Learned estimates of DFT results for known or invented materials (not simulated directly)

Cu4NaO12V3 [C2/c, #15]; ML-r2SCAN+U; enthalpy of formation -1.75 eV/atom
Al2MnO2Ru3Th6 [P4mm, #99]; ML-r2SCAN meta-GGA; bulk modulus B_0 109 GPa
GaGe2Ni7 [I4/mmm, #139]; ML-r2SCAN meta-GGA; shear modulus 69 GPa
Al5As3S3 [Cm]; ML-r2SCAN meta-GGA; bulk modulus B_0 54 GPa